Read every value below as a machine-learned estimate of what the stated method would give, not as a calculation or measurement. Some random noise has been added.

[surrogate HSE06] The pairwise binding energy for GaN with Si substituting for N sitting right next to a single Bi atom replacing Ga (remark: all defects neutral) is 3.27 eV.
Surrogate r2SCAN predicts the dopant segregation energy (positive if the dopant prefers the semiconductor interior to every interface site) for one Zr atom in an interstitial position at the buried interface of HfRu-covered Si(001) (remark: an idealized interface) to be -2.11 eV.
For Al at an interstitial site with an interstitial Ag atom as its nearest neighbour in Ge, surrogate HSE06 gives the binding energy (neutral pair relative to its separate neutral parts, positive if bound) as 0.9 eV.
Based on surrogate HSE06, the total vacancy-dopant binding energy for the vacancy-dopant cluster SiB2V in germanium (remark: all defects neutral) is estimated at -0.1 eV.
According to surrogate r2SCAN, the segregation energy (dopant energy at the best interface site minus that inside the semiconductor) for the Fe_i defect at the interface that Ge(001) forms with LaS (relaxed from COD 1539531) (remark: an idealized interface) equals about -1.60 eV.
For the vacancy-dopant cluster Sb2MgV in Ge, we find the surrogate HSE06 total complex binding energy (summed formation energies of the neutral constituents minus that of the neutral cluster) to be 4.64 eV.
Question: For a substitutional N atom at the boundary between Ge(110) and a film of Mo3Si (remark: an idealized interface), what is the segregation energy (dopant energy at the best interface site minus that inside the semiconductor) in surrogate r2SCAN? Answer: -2.24 eV.
For the segregation energy (minimum dopant energy over interface sites minus its energy within the semiconductor) of a single Zr interstitial at the PdSn4/Si(110) interface (remark: an idealized interface), surrogate r2SCAN yields -2.4 eV.
The table lists the surrogate r2SCAN work of separation after relaxation for Al(001)/TiO2(110) (rutile structure) with O at 0.67 monolayer coverage between film and substrate (remark: not checked against measurements) as about 2.2 J/m².
